# Values estimated by a neural network for known or invented materials

With ML-r²SCAN+rVV10 with HSE06 band edges, we obtain for Hf(0001) on LaAlO3(11−20) (rhombohedral perovskite structure) an E_c − E_F at the interface of 0.96 eV.
With ML-r²SCAN, we obtain for Nb2CSeS (space group P3m1) a ρ(300 K) of 81 μΩ-cm.